* Cs5Ce5Fe8Te5 [I4/m]: ML-r2SCAN G-modulus 15 GPa
* VCo3Zn2 [P-3m1]: ML-r2SCAN G-modulus 88 GPa
* Ca3AgZn8 [R3m, rhombohedral]: ML-r2SCAN G-modulus 29 GPa
* MnTe2 [P6/mmm, hexagonal]: ML-PBEsol G-modulus 23 GPa